Crystal & Space group & Case & Method & Remark & Result \\
\hline
GaAg2BSe4 & I-4, no. 82 & Ga-site Mg, in the growth that favours it most & ML-r2SCAN with HSE06 band edges & further charges may be stable & defect formation energy at the valence band maximum (q = -1) 0.98 eV \\
Co4Ba4SiGe3O16 & P-1, no. 2 & - & ML-r2SCAN+U and HSE06 & - & total infrared absorption intensity 16119 km/mol \\